Learned estimates of DFT results for materials that may not exist (not simulated directly):

- amorphous Zr41N23W36: ML-r2SCAN (remark: a learned potential made the glass; the modulus is about 15% above a fully relaxed glass's) elastic modulus 169 GPa
- Ra2Ge [P-3m1], (10-11) surface: ML-r2SCAN+rVV10 specific surface energy 0.46 J/m^2
- amorphous Hf67Si21Ta12 oxide: ML-r2SCAN (remark: a learned potential made the glass) static relative permittivity 14.5
- ML molybdenum disulfide supported on yttrium(0001): ML-r2SCAN+rVV10 with HSE06 band edges (remark: this method failed a lab check) Schottky barrier Φn 0.53 eV
- amorphous Te₀.₅₂Ge₀.₂₈Sb₀.₁Ga₀.₁: ML-r2SCAN+D3 (remark: a learned potential made the glass) formation energy per atom -0.02 eV/atom
- interface of indium arsenide with Zn₀.₃₇₅Cd₀.₂₅Mg₀.₃₇₅Se on a (001) InP substrate: ML-HSE06 with spin–orbit coupling (remark: this method failed a lab check) ΔEc (second layer relative to the first layer) 0.76 eV
- crystalline TaZrN₂ deposited on amorphous silica: ML-r2SCAN (remark: a learned potential made the glass; this method failed a lab check) gate electrode EWF 4.40 eV
- Pb2SbI [R-3m], interstitial Co: an ML model of the study of a defect (r2SCAN+rVV10, against HSE06's band edges) (remark: further charges may be stable) defect formation energy at mid-gap under the most favorable growth conditions 1.94 eV
- interface of SrHfₓSn₁₋ₓO₃ (x = 0.5) with LaGaₓSc₁₋ₓO₃ (x = 0.25) on a (001) PbSnO₃ substrate: an ML model of a dielectric-dependent hybrid with spin–orbit coupling (remark: this method failed a lab check) ΔEc (second layer relative to the first layer) 0.12 eV
- Ag₂Pa(SO₄)₂·6H₂O [P2₁/c, monoclinic], neutral Ag monovacancy (VAg), Ag-rich conditions: ML-r2SCAN E_f 0.56 eV
- NaGeTe₂ [P1̄, triclinic]: an ML model of an optimally tuned hybrid with spin-orbit coupling predicted bandgap energy 1.50 eV
- KWO3F [P321]: ML-r2SCAN high-frequency relative permittivity 3.00
- La₄IrAsS₂ [P2/m, monoclinic]: ML-HSE06 predicted bandgap energy 0.00 eV
- interface of germanium with Al₀.₈₇₅Ga₀.₁₂₅As₀.₆₈₇₅Sb₀.₃₁₂₅ on a (001) Si substrate: ML-HSE06 with spin–orbit coupling (remark: this method failed a lab check) ΔEc (second layer relative to the first layer) -0.27 eV
- Rb₂La₂W₃O₁₃ [R3c, rhombohedral], neutral O monovacancy (VO), O-rich conditions: ML-HSE06 E_f 5.10 eV
- a-Si₀.₇₁Mg₀.₁₆B₀.₁₃O₁.₂₅N₀.₃₅: ML-r2SCAN with HSE06's shift (remark: a learned potential made the glass; this method failed a lab check) predicted Tauc optical gap 5.75 eV
- BaGeIrO6 [P312], at 300 K: ML-r2SCAN κ_lat without phonon-isotope scattering 5.5 W m-1 K-1
- Er6Zn4Fe2SnPd2 [Pm]: ML-PBEsol, from the Fermi surface mean intraband plasma frequency 2.19 eV
- interface of bismuth scandate with sodium niobate on a (001) BaTiO₃ substrate: an ML model of a dielectric-dependent hybrid with spin–orbit coupling (remark: this method failed a lab check) ΔEc (second layer relative to the first layer) -0.98 eV
- hafnium trialuminide/aluminum phosphide (001) metal-semiconductor junction: ML-r2SCAN interfacial energy γ 1.14 J/m^2
- amorphous Si55Zr23Pt12Nb10 oxide: ML-r2SCAN (remark: a learned potential made the glass) static relative permittivity 8.1
- Fr8K2Sn2Sb3As3 [P21/c]: ML-HSE06 predicted bandgap energy 1.02 eV
- P63/mmc Co(10-11) on R-3m RbLaS2(0001): ML-r2SCAN+rVV10 with HSE06 band edges (remark: this method failed a lab check) Schottky barrier Φn 3.03 eV
- Ca₅Se₄S [P1, triclinic]: ML-HSE06 high-frequency relative permittivity 4.85
- CaInF₅ [C2/c, monoclinic], Na dopant on an In site (NaIn), growth conditions giving the lowest defect formation energy: ML-r2SCAN with HSE06 band edges (remark: further charges may be stable) defect formation energy E^f for a mid-gap Fermi level 1.06 eV
- Na10PuW3S16 [I-4]: ML-r2SCAN predicted bandgap energy 0.76 eV
- CaAuGaO₄ [Pnna, orthorhombic], Ca monovacancy (VCa): ML-HSE06 (remark: further charges may be stable) E(+/0) - E_VBM 0.49 eV
- BL TaV₂Te₂: ML-r2SCAN+rVV10 (remark: this method failed a lab check) ideal work of separation 0.380 J/m^2
- Tm₃As₂S₃ [Amm2, orthorhombic]: ML-HSE06 (remark: 4f levels left out) predicted bandgap energy 0.00 eV
- Mn₂InAlS₄ [I4̄2m, tetragonal]: ML-r2SCAN high-frequency relative permittivity 6.34
- Ba2AlSi [Pnma], (013) surface: ML-r2SCAN E_vac − EF 2.37 eV
- interface of InₓGa₁₋ₓP (x = 0.5) with ZnS₁₋ₓTeₓ (x = 0.6875) on a (001) InP substrate: ML-HSE06 with spin–orbit coupling (remark: this method failed a lab check) ΔEc (second layer relative to the first layer) 0.41 eV